Formula, Symmetry, Case, Method, Remark, Result
Ca3CeCr3O9, R-3c, -, ML-r2SCAN+U+rVV10, -, rigidity modulus 78 GPa
Ba3(LaO3)P (10-13), #194, from the bulk band edges, ML-HSE06, -, ionisation energy 2.06 eV
BaPd (010) contact to Ga2AsP (001) [zincblende (100)], -, -, ML-r2SCAN+rVV10 with HSE06 band edges, this method failed a lab check, n-type Schottky barrier height 1.09 eV
"Fm-3m YSe(100) on Fm-3m MgO(100), fit 2", -, -, ML-r2SCAN+rVV10 with HSE06 band edges, this method failed a lab check, n-type Schottky barrier height 2.58 eV